Throughout this document, values are a machine-learned model's estimates of what the named functional would produce, not calculations or measurements. Some random noise has been added.

At the ML-r²SCAN+rVV10 level, the film-substrate work of separation (including relaxation, with the impurity remaining on the surface where it is more stable) for platinum(111) bonded to B-type pentoxide-structured niobium pentoxide (111) with 8.9 atoms of B per square nanometre in between (remark: this method failed a lab check: a work of adhesion's change between two substrates) is 1.9 J m-2.
The value we adopt for the ML-DFT-r2SCAN segregation energy (negative when the best interface site is more stable than a site inside the semiconductor) of the B_Si substitutional defect at the interface of silicon(111) with an overlayer of Ni5Ga3 (relaxed from COD 1523251) (remark: an idealized interface) is -0.26 eV.
ML-DFT-r2SCAN puts the impurity-modified work of separation for the interface between tungsten(110) and gallium oxide (100) (β-gallia type) containing 1/2 ML of Mn (remark: not checked against measurements) at about 1.50 J m-2.
Density functional theory with ML-r²SCAN+rVV10 puts the relaxed work of adhesion for tin(100)/spinel-structured zinc aluminate (001) with 0.36 ML of F between film and substrate (remark: this method failed a lab check: a work of adhesion's change between two substrates) at 1.0 J m-2.
The ML-DFT-r2SCAN data give the relaxed interfacial work of separation for silver(111)/hafnium oxide (111) (baddeleyite type) with B impurities at 8.2e14 cm⁻² between film and substrate (remark: not checked against measurements) as about 0.9 J m-2.
Checked the ML-DFT-r2SCAN dopant segregation energy (best interface site relative to the semiconductor interior, negative if the interface is preferred) for Mg occupying one Si site at the interface that SiGe(001) forms with pentatitanium trisilicide (remark: an idealized interface) and got about -2.30 eV.
The ML-DFT-HSE06 result for the total complex binding energy (summed formation energies of the neutral constituents minus that of the neutral cluster) of the S2ZnV complex in diamond cubic Si (Fd-3m) is 7.0 eV.
Note on Pt_i–N_i in zincblende boron nitride: binding energy (> 0 is attractive) for neutral defects with ML-DFT-HSE06 is about 4.75 eV.
With the ML-DFT-HSE06 functional, the E$_b$ for neutral pair from neutral constituents (energy released on pairing) for F on O's site next to Nb on Ti's site in rutile TiO2 (P42/mnm) works out to about 0.6 eV.
The ML-DFT-r2SCAN result for the relaxed interfacial work of separation of the indium(101)/rutile-structured magnesium fluoride (110) stack with an amount of S equivalent to 0.18 ML between the layers (remark: not checked against measurements) is about 0.26 J m-2.
Checked the ML-DFT-HSE06 E$_b$ (energy cost of separating the pair) for neutral pair from neutral constituents for Bi$_{\mathrm{O}}$-S$_{\mathrm{O}}$ in MgO and got about -0.04 eV.
For the thallium(0001)/ζ-Fe2N-structured dimolybdenum carbide (110) stack with 3.3 Cl atoms per square nanometre between the layers (remark: this method has passed no lab check, and failed one on pairs that react), the ML-r²SCAN+rVV10 separation energy per unit area (after relaxation, impurity kept on the side that minimizes the energy) is 0.8 J m-2.
Note on a substitutional nickel dopant paired with a hafnium interstitial defect in elemental silicon-I: E_bind (neutral pair from neutral constituents, isolated defects minus complex) with ML-DFT-HSE06 is 2.1 eV.
System: the indium(101)/tantalum nitride (110) (rock salt type) boundary decorated with 3.7 atoms of Cr per square nanometre (remark: this method has passed no lab check, and failed one on pairs that react); functional: ML-r²SCAN+rVV10; film-substrate work of separation (including relaxation, with the impurity remaining on the surface where it is more stable): 2.4 J m-2.
Applied to an extra Au atom between lattice sites at an interface site in the amorphous In0.9P0.1O1.6/silicon(001) stack (remark: an idealized interface; a learned potential made the glass), ML-DFT-r2SCAN gives the bulk-to-interface segregation energy as about -2.0 eV.
